Learned estimates of DFT results for possibly hypothetical materials (not simulated directly)

* Au8Pt2Ir6In2Ba7 [P3, trigonal]: ML-r2SCAN meta-GGA elastic constant (C11) 119 GPa